Machine-learning estimates, not calculations

When a P42/mnm RuO2(101)/Fm-3m TbTe(100) stack is calculated with ML-predicted r²SCAN+rVV10, the work per unit area to separate the interface into two free surfaces is 2.39 J m-2.

When Fd-3m TiW(110) [bcc (110)] on Pm-3n Cr3Si(110) is calculated with ML-predicted r²SCAN+rVV10, the work per unit area to separate the interface into two free surfaces is 6.1 J m-2.

When the Hf-ended HfB2(0001)/Pb(001) interface is calculated with ML-predicted r²SCAN+rVV10 (remark: this method has passed no lab check, and failed one on pairs that react), the reversible work per unit area to separate the interface into two free surfaces is 2.49 J m-2.

When a P-4m2 CdZnTe2(112) [zincblende (110)]/Fm-3m PbSe(110) stack is calculated with ML-predicted r²SCAN+rVV10, the work per unit area to separate the interface into two free surfaces is 0.73 J m-2.

We ran ML-predicted r²SCAN+rVV10 on a Pm-3m NbO(100)/Fm-3m Pb(110) stack and found that its work per unit area to separate the interface into two free surfaces is 2.03 J m-2.

We ran ML-predicted r²SCAN+rVV10 on I41/amd WB(001) on P4/mmm CuAu(101) and found that its work per unit area to separate the interface into two free surfaces is 3.18 J m-2.

We ran ML-predicted r²SCAN+rVV10 on a R-3m B13C2(0001)/R3m NiS(10-11) stack and found that its work per unit area to separate the interface into two free surfaces is 3.01 J m-2.

We ran ML-predicted r²SCAN+rVV10 on a Fm-3m Ir(110)/I4/mmm Y2BiO2(101) stack and found that its work per unit area to separate the interface into two free surfaces is 2.62 J m-2.